# Approximate values from a learned model for materials that may not exist (not calculations)

Formula, Symmetry, System, Theory, Remark, Result
trigonal Se2As2O5(0001), #164, -, ML-r2SCAN+D4, -, ionization potential 5.86 eV
monoclinic Al2La4O9, #14, "Mg-on-La substitution (Mg_La), in the growth environment that most promotes this defect", ML-r2SCAN with HSE06 band edges, further charges may be stable, E_form (EF at midgap) 1.46 eV
perovskite lanthanum rhodium oxide, -, -, ML-hybrid DFT (HSE06), -, ε_inf 6.96
Mg4Zn9Cd3O16, P21/m, -, ML-DFT (r2SCAN), -, static dielectric constant ε0 12.7
monolayer PdS2 on Re(10-10), -, -, ML-r2SCAN+rVV10, -, work per unit area to rigidly separate the interface 5.27 J/m2
cubic MgS (100)/orthorhombic GeSe (100) interface, -, -, ML-r2SCAN+rVV10, this method failed a lab check, work of interfacial separation 0.37 J/m2
trigonal yttrium oxyselenide (Y2O2Se), #164, -, ML-DFT (r2SCAN), without LO-TO splitting, highest Γ-point phonon frequency 459 cm⁻¹
amorphous Fe0.84Ni0.11Hf0.05, -, -, ML-DFT (r2SCAN), a learned potential made the glass; the modulus is about 15% above a fully relaxed glass's, tensile modulus 143 GPa
tetragonal Cr6FeW5N12, #99, "neutral N vacancy (V_N), in the nitrogen-rich limit", ML-DFT (r2SCAN), -, E_f 0.92 eV
Mg8Ti4Cu9Au3, P-4m2, -, ML-DFT (r2SCAN), -, rigidity modulus 45.2 GPa
tetragonal BaTiO3 (210) on a tetragonal Dy2O2Te (101) substrate, -, -, ML-r2SCAN+rVV10 with HSE06 band edges, 4f levels left out, Ev(BaTiO3) - Ev(Dy2O2Te) -2.35 eV
monoclinic GaNb2TaN6, #10, -, ML-DFT (r2SCAN), -, average electron effective mass 0.61 mₑ
cubic tricesium antimonide (Cs3Sb), #225, -, ML-G0W0 with spin-orbit coupling, -, predicted E_gap 1.59 eV
"β-AlIn0.25Ga0.75O3–β-Ga2O3 heterointerface, (010) orientation, at the in-plane lattice constant of β-Al0.25In0.25Ga1.5O3", -, -, an ML model of a dielectric-dependent hybrid+SOC, this method failed a lab check, Ec(β-Ga2O3) - Ec(β-AlIn0.25Ga0.75O3) -0.62 eV
amorphous W0.79Zn0.1Ga0.07Al0.04O2.635, -, -, ML-r2SCAN+rVV10, a learned potential made the glass, tensile modulus 38.9 GPa
orthorhombic PrZn2Y2, #65, -, ML-DFT (r2SCAN), -, rigidity modulus 25.4 GPa